| Compound | Symmetry | Functional | ε(0) |
|---|---|---|---|
| monoclinic ordered InTe0.5SeS1.5 | C2/c, monoclinic | ML-r2SCAN and r2SCAN+rVV10 | 32.4 |
| monoclinic Sr2InPaS6 | P21/c, monoclinic | ML-r²SCAN | 18.7 |
| hexagonal La2Si3O9 | P63/m, hexagonal | ML-r2SCAN0 | 8.5 |
| monoclinic Gd2CeO5 | C2/c, monoclinic | ML-r²SCAN | 23.2 |
| tetragonal InAsS4 | I-4, tetragonal | ML-HSEsol | 8.4 |
| monoclinic As7O5F11 | C2, monoclinic | ML-r²SCAN | 7.9 |
| orthorhombic BeCu2Ge5Se5S3 | Pmn21, orthorhombic | ML-r2SCAN+rVV10 | 14.0 |
| orthorhombic LiSc4CuO8 | Cmmm, orthorhombic | ML-r²SCAN | 20.5 |
| monoclinic AgAuI2 | C2/c, monoclinic | ML-HSEsol | 7.4 |
| Ca6Al6Ga7As17 | P-1 | ML-r2SCAN and r2SCAN+rVV10 | 17.9 |
| orthorhombic CsAcMo3S8 | Pnnm, orthorhombic | ML-r²SCAN | 11.4 |
| Tm2Ge2O7 | Fd-3m | ML-PBE0 | 17.3 |
| cubic BaSr3Sb3AsO14 | Fd-3m, cubic | ML-r²SCAN | 16.6 |
| monoclinic ErCu3S3 | C2/c, monoclinic | ML-r²SCAN | 15.4 |
| monoclinic LiSmVCoB5O12 | C2/m, monoclinic | ML-r2SCAN+U | 8.8 |
| tetragonal Al2RaO4 | I4/m, tetragonal | ML-r2SCANh | 10.4 |
| InAlP2S8 | P222 | ML-r2SCAN and r2SCAN+rVV10 | 5.23 |
| monoclinic In4Mg7CrO16 | Pm, monoclinic | ML-r2SCAN+U, with HSE06's ε∞ | 13.9 |
| orthorhombic CsBF4 | Pnma, orthorhombic | ML-r²SCAN | 5.00 |
| rhombohedral ordered Ba1.5Sr0.5ScSbO6 | R3, rhombohedral | ML-r²SCAN | 23.0 |
| tetragonal Li2MnHfO4 | P41, tetragonal | ML-r2SCAN+U and HSE06 | 20.1 |
| rhombohedral Ta8Ir8Cu3Ga3Sn5 | R3m, rhombohedral | ML-r²SCAN | 30.4 |
| monoclinic Fr5AmO6 | C2/m, monoclinic | ML-r²SCAN | 15.0 |
| monoclinic Cr2LuVO6 | C2/c, monoclinic | ML-r2SCAN+U and HSE06 | 13.3 |